Estimated by a model fitted to DFT

Ti5Se4(110) (I4/m) on a CaF2(111) (Fm-3m) substrate by ML-r2SCAN+rVV10 (remark: this method failed a lab check: work of separation) → work of separation 0.61 J/m²
Pm-3m MgPd(111) on Fm-3m Pd(110) by ML-r2SCAN+rVV10 → work of separation 3.81 J/m²
ThRh3(111) (Pm-3m) on an AgYTe2(001) (P-42_1m) substrate by ML-r2SCAN+rVV10 (remark: this method failed a lab check: work of separation) → work of separation 1.89 J/m²
Pnma ZrGe(010) on C2/m NbTe2(10-1) by ML-r2SCAN+rVV10 → work of separation 1.18 J/m²
MgTe(10-10) (P6_3mc) on a BaSi2O5(100) (Pnma) substrate by ML-r2SCAN+rVV10 → work of separation 0.78 J/m²
P63/mmc Ti(0001) on Cmcm Ta3N5(001) by ML-r2SCAN+rVV10 (remark: this method failed a lab check: work of separation) → work of separation 5.12 J/m²
CuAu3(100) (Pm-3m) on a HfRu(100) (Pm-3m) substrate by ML-r2SCAN+rVV10 → work of separation 4.09 J/m²
Ir(111) on LaInO3(100) (orthorhombic perovskite structure) by ML-r2SCAN+rVV10 (remark: this method failed a lab check: a work of adhesion's change between two substrates) → work of separation 1.77 J/m²
I4/mmm TiGa3(112) on I4/mmm Pt2Si(112) by ML-r2SCAN+rVV10 → work of separation 2.86 J/m²
Na(110) (Im-3m) on a Si2CN4(100) (Aea2) substrate by ML-r2SCAN+rVV10 (remark: this method failed a lab check: work of separation) → work of separation 1.13 J/m²
MgAg(110) (Pm-3m) on a Na2Se(111) (Fm-3m) substrate by ML-r2SCAN+rVV10 (remark: this method failed a lab check: work of separation) → work of separation 0.4 J/m²
Pd2Ge(11-21) (P-62m) on a PbO(100) (Pbcm) substrate by ML-r2SCAN+rVV10 (remark: this method failed a lab check: work of separation) → work of separation 0.67 J/m²
Cs(100) (Im-3m) on a BiOI(001) (P4/nmm) substrate by ML-r2SCAN+rVV10 (remark: this method failed a lab check: work of separation) → work of separation 0.68 J/m²
Pmc21 AlGaN2(100) [wurtzite (11-20)] on P2/c ScTaO4(110) by ML-r2SCAN+rVV10 → work of separation 1.49 J/m²
RuAs2(001) (Pnnm) on a MoTe2(0001) (P6_3/mmc) substrate by ML-r2SCAN+rVV10 → work of separation 0.88 J/m²
Ge2ON2(100) (Cmc2_1) on a GdAlO3(100) (Pnma) substrate by ML-r2SCAN+rVV10 → work of separation 3.07 J/m²
ZrIr3(100) (Pm-3m) on a Rb3AuO(110) (Pm-3m) substrate by ML-r2SCAN+rVV10 (remark: this method failed a lab check: work of separation) → work of separation 0.71 J/m²
AuZn(111) (Pm-3m) on an Ag(111) (Fm-3m) substrate by ML-r2SCAN+rVV10 → work of separation 2.07 J/m²
P63/m Nb3Se4(11-20) on P4/mbm Hf3Si2(100) by ML-r2SCAN+rVV10 → work of separation 1.95 J/m²
Pm-3m ErMg(100) on Pm-3m TmMg(100) by ML-r2SCAN+rVV10 → work of separation 2.71 J/m²
SrPd5(0001) (P6/mmm) on a GaF3(01-12) (R-3c) substrate by ML-r2SCAN+rVV10 (remark: this method failed a lab check: work of separation) → work of separation 0.87 J/m²
MoP(10-11) (P-6m2) on a Mn2Au(103) (I4/mmm) substrate by ML-r2SCAN+rVV10 → work of separation 3 J/m²
Ag(111) (Fm-3m) on a TiAl3(101) (I4/mmm) substrate by ML-r2SCAN+rVV10 → work of separation 2.48 J/m²
RbH(100) (Fm-3m) on a NaF(100) (Fm-3m) substrate by ML-r2SCAN+rVV10 → work of separation 0.22 J/m²